Estimated by a model fitted to DFT

Task: estimate the ML-predicted r²SCAN+rVV10 result for P-3m1 ZrS2(0001)/P42/mmc PtS(110).
Answer: interfacial work of separation 0.6 J/m2

Task: estimate the ML-predicted r²SCAN+rVV10 result for P63/mmc Nb2AlC(0001) on P63/mmc LiO(0001) (remark: this method failed a lab check: work of separation).
Answer: interfacial work of separation 9.4 J/m2